# Values estimated by a neural network for real and hypothetical materials (not simulated directly)

[ML-HSE06 + SOC] In0.1875Al0.3125Ga0.5As/In0.25Al0.75P on GaSb(001) (remark: this method failed a lab check): CBO (In₀.₂₅Al₀.₇₅P − In₀.₁₈₇₅Al₀.₃₁₂₅Ga₀.₅As) = 0.17 eV
[ML-r2SCAN+rVV10] Al₂O₃(100) (β-gallia structure)/In(101) interface (remark: this method failed a lab check): interfacial work of separation = 0.36 J/m²
[ML-r2SCAN+U] NiIn₃O₆ in Pcca, no. 54: effective mass (holes) = 2.99 m_0
[ML-DFT-r2SCAN] YCuSb in F4̄3m, no. 216, (100) surface plane: WF = 3.70 eV